amorphous Sc0.68Ti0.32OxNy (N/(N+O) = 0.18)
functional: ML-HSE06
remark: a learned potential made the glass
estimated electronic gap counting tail states: 3.59 eV

ZnF2 in P3121, No. 152
functional: ML-HSE06
optical dielectric constant: 2.09